Estimates, from a fitted model

Columns: ML-estimated band-gap energy [eV]; ML-estimated optical dielectric constant
CsAlSe₂, 3.7, 3.8
Ag₂HgSiS₀.₁Te₃.₉, 1.0, 10
Cs₂AgBiI₂Cl₀.₄Br₃.₆, 2.2, 4.9
Dy₄GeS₄O₄ (space group C2/m), 2.6, 5.3
Bi2Mo(PbO2)6, 2.8, 5.5
SnTe₀.₃Se₀.₇, 0.51, 28
LiLaGeS₄, 3.2, 5.6
Na2LiNO3, 2.5, 2.6